ML estimates for materials that may not exist (not first-principles results):

tetragonal thallium gallium telluride (2 1 0) surface in I4/mcm, #140 / ML-RPBE / hydrogen adsorption energy calculated with the RPBE functional 0.94 eV